Estimated by a model fitted to DFT

FeRh(111) (Pm-3m)/Y2C(0001) (R-3m) junction
functional: ML-estimated r2SCAN+rVV10
work of separation: 3.2 J/m²

TaN(10-11) (P-62m)/ZrIr3(110) (Pm-3m) junction
functional: ML-estimated r2SCAN+rVV10
work of separation: 4.1 J/m²

GeTe(110) (Fm-3m)/LaLuO3(100) (Pnma) junction
functional: ML-estimated r2SCAN+rVV10
work of separation: 1 J/m²

ScPt3(111) (Pm-3m)/SiO2(10-10) (P3221) junction
functional: ML-estimated r2SCAN+rVV10
remark: this method failed a lab check: work of separation
work of separation: 2.8 J/m²

Ru4Si3(001) (Pnma)/SeO2(100) (P42/mbc) junction
functional: ML-estimated r2SCAN+rVV10
remark: this method failed a lab check: work of separation
work of separation: 1.3 J/m²

PbCl2(100) (Pnma)/CdSe(100) (F-43m) junction
functional: ML-estimated r2SCAN+rVV10
work of separation: 0.5 J/m²

ZrRh3(100) (Pm-3m)/HfIr3(111) (Pm-3m) junction
functional: ML-estimated r2SCAN+rVV10
work of separation: 4.8 J/m²

In(101) deposited on C49-type HfSi2(101)
functional: ML-estimated r2SCAN+rVV10
remark: this method has passed no lab check, and failed one on pairs that react
work of separation: 1.5 J/m²